RhAg$_{7}$ (space group Fm$\bar{3}$m); ML-r²SCAN; plasma frequency: 5.28 eV
ZrPd$_{3}$Se$_{6}$S$_{2}$ (space group Pnna); ML-r2SCAN+rVV10; plasma frequency: 1.03 eV